The following values are all machine-learning estimates of the named functional's results, rather than calculations or measurements. Some random noise has been added.

As for the Ca_Ge-H_Ge associate in Ge, the binding energy Eb for neutral pair from neutral constituents (positive means attraction) with estimated HSE06 comes out at 2.5 eV.
The estimated HSE06 functional places the binding energy Eb for neutral defects (> 0 is attractive) for the F interstitial complexed with a Ru substitutional on Ge (F_i–Ru_Ge) in zinc-blende Si0.5Ge0.5 (long-range-ordered alloy) at 0.71 eV.
The entry for an interstitial Cr atom held at the vacancy-dopant cluster NV in diamond-cubic Ge (Fd-3m) records the estimated HSE06 interstitial trapping energy (energy before capture minus energy after, neutral charge states throughout) as 4.56 eV.
For a Fe–Br defect pair (Fe_Ge–Br_Ge) in Ge, the estimated HSE06 E_b for neutral defects (positive = bound) is 1.9 eV.
Here the complex binding energy (neutral defects, > 0 is attractive) for B on the Ge site complexed with Pt on the Ge site in zinc blende SiGe (ordered alloy) is given by estimated HSE06 as about 0.28 eV.
Next is an extra Co atom between lattice sites attached to a monovacancy with four Sn substituted in its first shell in diamond-cubic Ge (Fd-3m) (remark: all defects neutral), where estimated HSE06 puts the incremental interstitial binding energy at 1.9 eV.
Estimated HSE06 predicts the binding energy (positive if they attract) (between neutral defects) for Al on Si's site next to interstitial Au in zinc-blende SiGe (F-43m, an ordered alloy) to be 0.8 eV.
If you need the binding energy (positive if they attract) (between neutral defects) for Al on Ge's site next to Ta on Ge's site in zinc-blende SiGe (F-43m, an ordered alloy), estimated HSE06 gives 1.25 eV.
Applied to a single vacancy paired with vanadium at an interstitial site in diamond-cubic Ge, estimated HSE06 gives the binding energy (positive if they attract) (between neutral defects) as 2.97 eV.
Estimated binding energy for neutral pair from neutral constituents (positive means attraction) for Al on Si's site next to interstitial Cu in diamond cubic Si (Fd-3m) (estimated HSE06): 1.37 eV.
For the binding energy (positive if they attract) (between neutral defects) of a pair made of a Ru interstitial and a Co substitutional in diamond-cubic germanium, estimated HSE06 yields about 1.6 eV.
The estimated HSE06 functional places the pairing energy (neutral pair from neutral constituents, energy cost of separating the pair) for a substitutional Sr dopant adjacent to a substitutional vanadium dopant in diamond-cubic Ge at 2.2 eV.
For the Mn-Mn pair (Mn_i–Mn_i) in α-germanium, estimated HSE06 gives the binding energy (positive if they attract) (between neutral defects) as 2.2 eV.
